{"formula": "Ca3Ga2N4", "sg": "C2/c", "case": "neutral N vacancy, N-rich", "xc": "ML-DFT-r2SCAN", "formation energy [eV]": 3.15}
{"formula": "monoclinic Sr2HgGeTeSe3", "sg": "Cm, #8", "case": "neutral Sr vacancy defect (VSr), Sr-rich", "xc": "ML-DFT-r2SCAN", "formation energy [eV]": 5.33}